Estimated by a model fitted to DFT

1. 4H-SiC (P63mc), Nb on Si's site next to interstitial vanadium (V, which isn't a vacancy): ML-predicted HSE (remark: shallow levels aren't counted) (+3/+2) thermodynamic transition level below the conduction band edge 2.53 eV